Estimated by a model fitted to DFT

When Sn in interstitial configuration, q = +2 in fluorite CaF2 is calculated with surrogate r2SCAN, the migration enthalpy is 1.75 eV.
When a complex of La at a Zn site and a Co_i interstitial in zinc-blende ZnTe is calculated with ML-estimated HSE06, the neutral-state association energy is 0.59 eV.
We ran estimated HSE06 on Te in place of one Sb atom next to a Li atom at an interstitial site in zinc-blende GaSb and found that its equilibrium binding energy at the valence band's top is -0.28 eV.
We ran ML-HSE06 on the first-neighbour pair formed by In at a site normally held by B and substitutional C on the B site in BN in F-43m and found that its binding energy evaluated at the conduction band's bottom is 0.93 eV.
When the Co interstitial in the +1 charge state in In2O3 in Ia-3 (bixbyite) is calculated with ML-predicted HSE06, the migration enthalpy is 0.88 eV.
We ran surrogate HSE06 on vacancy-mediated Nb_Zn (V_Zn partner) in the +1 charge state in ZnS (zinc-blende) and found that its migration barrier is 1.85 eV.
When a Sc_Si substitution beside As at a Si site in diamond cubic Si in Fd-3m is calculated with ML-predicted HSE06, the binding energy (positive if they attract) (between neutral defects) is 1.88 eV.
We ran surrogate HSE06 on the Sn_Zn-Zn_O complex in wurtzite ZnO and found that its pair binding energy at total charge +2 is 0.94 eV.
We ran surrogate HSE06 on Ga occupying one C site and the Mn_i defect side by side in 4H-SiC in P63mc and found that its charge-conserving binding energy for Ga_C(0) + Mn_i(+2) → Ga_C–Mn_i(+2) is 1.58 eV.
We ran ML-HSE06 on the Al vacancy next to B substituting for Al in α-Al2O3 (remark: shallow levels aren't counted) and found that its transition level above valence band (+1/0) is 1.09 eV.
We ran ML-predicted HSE06 on a complex of Mg on the Zr site and Nb on the Zr site in m-ZrO2 (remark: shallow levels aren't counted) and found that its ε(+2/+1) − E_V is 0.51 eV.
When one Ta atom in place of a host Hf atom immediately neighbouring C occupying one Hf site in monoclinic HfO2 in P21/c is calculated with surrogate HSE06 (remark: shallow levels aren't counted), the E(+3/+2) − E_VBM is 0.24 eV.
We ran ML-HSE06 on a single F interstitial adjacent to Cu substituting for Mg in rock-salt MgO and found that its binding energy (positive if they attract) (Fermi level at the conduction band's bottom) is -0.13 eV.
When the Mo_Al-V_Al complex in wurtzite AlN in P63mc is calculated with estimated HSE06, the binding energy (positive if they attract) (between neutral defects) is 3.89 eV.
When barium migration by the interstitial mechanism in GeO2 in P42/mnm (rutile, charge +2) is calculated with estimated r2SCAN, the kinetic barrier to long-range diffusion is 1.12 eV.
We ran ML-estimated HSE06 on the Al_Ga-Ti_Ga complex in zinc-blende GaP and found that its binding energy (Fermi level at mid-gap) is 0.02 eV.
When a nearest-neighbor pair of an oxygen atom occupying a nitrogen site and arsenic at a nitrogen site in Si2N2O in Cmc21 is calculated with ML-predicted HSE06, the binding energy (positive if they attract) (As_N(0) + O_N(-3) → As_N–O_N(-3)) is 0.89 eV.
When the Li_Si-P_Si complex in beta-Si3N4 in P63/m is calculated with ML-predicted HSE06 (remark: shallow levels aren't counted), the -1/-2 level below the conduction band minimum is 3.78 eV.
When a P_Ga substitution next to substitutional phosphorus on the gallium sublattice in wurtzite GaN in P63mc is calculated with ML-estimated HSE06, the pair binding energy at total charge +4 is -1.64 eV.
When the +3 state of Co_i in YF3 in Pnma (orthorhombic) is calculated with estimated r2SCAN, the migration enthalpy is 2 eV.
When the Pd_Si substitutional defect and Na at an interstitial site side by side in SiGe, ordered as zinc blende (the real alloy is random) is calculated with estimated HSE06 (remark: shallow levels aren't counted), the ε(+1/0) referenced to the valence band edge is 0.23 eV.
We ran ML-estimated HSE06 on a Ge_i interstitial beside boron substituting for germanium in germanium and found that its binding energy with pair and constituents neutral is 1.11 eV.
We ran ML-estimated HSE06 on a vacancy left by a missing Be atom and Cu on the Be sublattice on neighbouring sites in wurtzite BeO (remark: shallow levels aren't counted) and found that its position of the -2/-3 level above the VBM is 5.54 eV.
When I_O bound to a nearest-neighbour O vacancy carrying total charge +1 in SrTiO3 in I4/mcm (tetragonal) is calculated with surrogate HSE06, the migration barrier is 2.25 eV.